Compound, Space group, Method, Result
Gd2Y3MnC12 (0 2 1), Cm, ML-DFT-r2SCAN, CH3 adsorption energy (r2SCAN) 0.18 eV
Fe21Cu8Si3 (0 0 1), Immm, an ML model of the study of adsorption in HSE06 (starting from r2SCAN+rVV10's structures), E_ads(S) from HSE06 -2.09 eV